Approximate values from a learned model for materials that may not exist.

ZnCl2 (zinc dichloride) (C2/c) by ML-r²SCAN+rVV10 => predicted Eg^dir (with SOC) 4.60 eV
Zr10Sc3Co2Au5 (R-3m) by ML-r2SCAN meta-GGA => elastic anisotropy (universal index) 0.283
SrCd2In2 (I4/mmm) by ML-r2SCAN meta-GGA => interband contribution to ε2 at 1 eV 14.3
Er8BaFe3Te4 (R-3m) by ML-r²SCAN+rVV10 => interband contribution to ε2 at 2 eV 11.1
Sr3TeO6 (strontium orthotellurate) (R-3), temperature: 300 K by ML-r2SCAN meta-GGA => tunnelling contribution as a percentage of thermal conductivity 5.3
Y2Mg3Zr13Si4RuRh3 (P1) by ML-r2SCAN meta-GGA => K/μ 2.28
Cd2MgSe3 (Cc) by ML-r2SCAN meta-GGA => r2SCAN band gap without spin-orbit coupling 1.77 eV
FAgMn3 (Cmcm) by ML-r2SCAN meta-GGA => T_vis of a 10 nm film 32.0 %
CaMg4Zn4Cd7O16 (Fmmm) by ML-r²SCAN+rVV10 and r²SCAN => highest LO frequency of the IR-active modes 596 1/cm
Bi2Ge3Te6 (R-3m) by ML-r²SCAN+rVV10 and r²SCAN => e⁻ polaron eff. mass 0.191 m_0
Cu11Ag9 (Cm) by ML-r2SCAN meta-GGA => L* 88.5
CaAg2BiSb (P4/nmm) by ML-r²SCAN+rVV10 => product of resistivity and mean free path 27.4 ×10⁻¹⁶ Ω m²
EuYInCl6 (P-31c) by ML-r²SCAN+rVV10 shifted to the HSE06 gap => birefringence Δn at long wavelengths 0.0178
bismutocolumbite (bismuth niobate) by ML-HSE06 hybrid DFT => refractive index (RI) 2.27
LiScS2 (Pna21), S self-interstitial (S_i), Δμ at the growth limit of lowest defect ΔHf by ML-r²SCAN with HSE06 band edges (remark: further charges may be stable) => E_f(q = +2, EF = E_VBM) -0.03 eV
Ca2(VO4)(OH) (P-1) by ML-r2SCAN meta-GGA => Fröhlich coupling constant α for holes 8.6